Estimated by a model fitted to DFT

1. rhombohedral PdCoO2(01-15)/rhombohedral Ba2PCl(0001): ML-estimated r2SCAN+rVV10 (remark: this method failed a lab check: work of separation) W_sep 0.75 J m⁻²
2. cubic RuAl(111)/tetragonal HfO2(101): ML-estimated r2SCAN+rVV10 (remark: this method failed a lab check: work of separation) W_sep 1.93 J m⁻²
3. orthorhombic SrRuO3(100)/cubic CoSi2(110): ML-estimated r2SCAN+rVV10 W_sep 3.04 J m⁻²
4. rhombohedral RbDyS2(10-11)/tetragonal BaTiO3(100): ML-estimated r2SCAN+rVV10 W_sep 0.95 J m⁻²
5. Pm-3m RuAl(110) on Immm Ti3B4(001): ML-estimated r2SCAN+rVV10 W_sep 4.1 J m⁻²
6. trigonal Ti6O(10-10)/tetragonal CuBSe2(103): ML-estimated r2SCAN+rVV10 (remark: this method failed a lab check: work of separation) W_sep 3.3 J m⁻²
7. Fm-3m PbSe(100) on I-42m Cu2WS4(001): ML-estimated r2SCAN+rVV10 W_sep 0.31 J m⁻²
8. cubic VTc(111)/cubic VN(100): ML-estimated r2SCAN+rVV10 W_sep 3.13 J m⁻²